# Neural-network predictions for known or invented materials

Task: estimate the ML-DFT (r2SCAN) result for a-Ta68B17Ni15 (remark: a learned potential made the glass; the modulus is about 15% above a fully relaxed glass's).
Answer: Young's modulus 179 GPa

Q: What does ML-r²SCAN+rVV10 give for amorphous Ge61In24Ga15 oxide (remark: a learned potential made the glass)?
A: The Young's modulus is 78 GPa.